| Formula | Space group | Method | L* (CIELAB colour) |
|---|---|---|---|
| Mg3Ru3Ga8 | Immm | ML-DFT (r2SCAN) | 77 |
| Ni7BaSb2 | I4/mmm | ML-DFT (r2SCAN) | 79 |
| Ca4CuAuC2 | Amm2 | ML-DFT (r2SCAN) | 74 |
| SrMgCu2Si2 | P-3m1 | ML-DFT (r2SCAN) | 67 |
| MnV2Cu3Pd3 | R-3m | ML-DFT (r2SCAN) | 81 |
| InIr4S8 | F-43m | ML-DFT (r2SCAN) | 66 |
| AuMnRhMg | F-43m | ML-DFT (r2SCAN) | 77 |
| Mg4Ag2Sn5 | P2/m | ML-DFT (r2SCAN) | 92 |
| YMgIn17 | R3m | ML-DFT (r2SCAN) | 93 |
| Ca3MgRh8 | R3m | ML-DFT (r2SCAN) | 87 |
| YReCoSi2 | P4/nmm | ML-DFT (r2SCAN) | 75 |
| La2PdAu2 | C2/m | ML-DFT (r2SCAN) | 73 |
| Sc2Rh2In | Immm | ML-DFT (r2SCAN) | 74 |
| Rh4CuGa3 | R-3m | ML-DFT (r2SCAN) | 77 |
| ScFe4Ga | F-43m | ML-DFT (r2SCAN) | 79 |
| Ba3Pt2In3 | Cmcm | ML-DFT (r2SCAN) | 74 |
| NbNiCo6 | I4/mmm | ML-DFT (r2SCAN) | 82 |
| HoPd2In | Fm-3m | ML-DFT (r2SCAN) | 77 |
| TiMoSi4 | C2/m | ML-DFT (r2SCAN) | 74 |
| Ti3NbRu4 | I4/mmm | ML-DFT (r2SCAN) | 81 |
| Ca3RhSn3 | C2/m | ML-DFT (r2SCAN) | 74 |
| Ti2Al2Ag3IrPt22Au2 | I4/mmm | ML-DFT (r2SCAN) | 85 |
| Ni8Rh2N | C2/m | ML-r2SCAN+rVV10 | 85 |
| SrBeGaGeN | R-3m | ML-DFT (r2SCAN) | 69 |